Surrogate-model predictions for real and hypothetical materials:

Zn₂CdSe₃ (space group Cc, monoclinic) | ML-r2SCAN+rVV10 (remark: without LO-TO splitting) | maximum zone-center phonon frequency (no LO-TO splitting) 224 1/cm